Estimates, from a fitted model

# ML-estimated band-gap energy [electron volts]; ML-estimated zero-frequency dielectric constant; ML-estimated Young's modulus [GPa]; ML-estimated volume per atom [Å³]
Cs2AgBi0.9Sb0.1Br6: 2.14 13 23 36.2
CsAlSe1.5S0.5: 3.66 7.2 19 32.6
Ho2Se3: 2.01 15 73 27.1
Sn2Ta6CaLi2O19: 3.53 58 180 12.30
GeTe0.9S0.1: 0.68 90 51 26.7
EuPrCuSe3: 1.68 15 67 25.0
Mg0.02Mn0.98S: 3.17 13 62 19.87
Nb2K3GeS11 [Cc, No. 9]: 2.08 10 29 24.9
CoGe3H9N6: 3.57 6.8 50 10.18
TaY4Cs3S10: 2.23 13 58 27.9
Al1.99Ga0.01O3: 8.77 10 420 8.56
NaTiS1.9Se0.1: 0.97 16 100 18.33
Na3SrFe2P5O16: 3.16 7.7 90 12.18
Cu0.57Co2.43O4: 0.97 12 160 9.45
Ga4Cu1.88Ag0.12Te7: 1.09 12 58 28.3
PbSe0.02S0.98: 0.42 220 74 26.2
Na2.96Cs0.04Fe3P4O16: 2.41 10 120 11.89
MgBaGeSe4: 2.48 10 41 28.8
Ba2Se2SiTe2: 2.13 12 37 33.2
Ir0.67Se1.5O0.5: 0.79 16 110 18.25
Zr2Al6Te10Pb: 0.96 15 45 29.6
Lu0.15Er0.85VO4 [I4_1/amd, No. 141]: 3.71 11 140 13.12
Rb0.9Cs0.1Cl: 8.17 5.0 19 36.4
Nb2Cs3PSe11: 1.49 10 22 31.6
Te3S6H6Bi2O6: 2.24 17 31 16.97
B0.9Ga0.1N: 5.29 6.9 370 8.51
CsBa4In5Se12: 2.27 12 37 31.4
AsO2.75Cl0.25: 4.33 7.8 73 13.75
Lu0.05Bi0.95SbO4: 3.20 20 160 12.95
Mn0.3Pb0.7O2: 1.28 22 150 12.28
Si2Ru: 0.83 32 270 13.81
KSb5S7.2O0.8: 1.70 40 34 25.1